Calculated results with some random noise added

Task: estimate the approximate HSE06 result for substitutional Ga on the Al site paired with substitutional Si on the Al site (Ga_Al–Si_Al) in α-alumina.
Answer: binding energy (positive if they attract) (Ga_Al(0) + Si_Al(-1) → Ga_Al–Si_Al(-1)) 0.51 eV

Q: What does approximate HSE06 give for substitutional Mg on the In site paired with substitutional Zn on the In site (Mg_In–Zn_In) in bixbyite indium oxide [Ia-3]?
A: The transition level above valence band (0/-2) is 1.52 eV.

Q: What does approximate HSE06 give for substitutional F on the O site paired with a Hf-site vacancy (F_O–V_Hf) in m-hafnium oxide (remark: the host may rearrange around F_O–v_Hf(0); the host may rearrange around F_O–v_Hf(-1))?
A: The transition level above valence band (0/-1) is 1.68 eV.

Task: estimate the approximate r2SCAN result for Sb migration by the interstitial mechanism in Ge [Fd-3m] (diamond-cubic, charge +1).
Answer: migration barrier (in all three dimensions) 0.87 eV

Q: What does approximate HSE06 give for substitutional N on the C site paired with substitutional Sc on the Si site (N_C–Sc_Si) in 4H-silicon carbide (remark: at or just beyond a band edge in HSE06)?
A: The transition level above valence band (+1/0) is 0.15 eV.

Q: What does approximate HSE06 give for substitutional Ca on the Ga site paired with substitutional Cl on the O site (Ca_Ga–Cl_O) in monoclinic gallium oxide?
A: The binding energy (positive if they attract) (between neutral defects) is 3.92 eV.

Q: What does approximate HSE06 give for Cd on Ga's site next to P on N's site in wurtzite GaN [P63mc] (remark: Cd_Ga–P_N(+4) can rearrange into a lower defect; Cd_Ga–P_N(+4) may not be converged; Cd_Ga–P_N can rearrange into a lower defect)?
A: The transition level above valence band (+4/0) is 1.06 eV.

Task: estimate the approximate HSE06 result for substitutional Be on the B site paired with a B-site vacancy (Be_B–V_B) in h-boron nitride [P6_3/mmc] (remark: Be_B–v_B(0) can rearrange into a lower defect; Be_B–v_B(0) has rearranged away from the named sites; Be_B–v_B can rearrange into a lower defect; v_B can rearrange into a lower defect).
Answer: binding energy (positive if they attract) (between neutral defects) 1.9 eV